Task: estimate the ML-r²SCAN+rVV10 result for Ag5 Pt2 (No. 12).
Answer: shear modulus of elasticity 43.6 GPa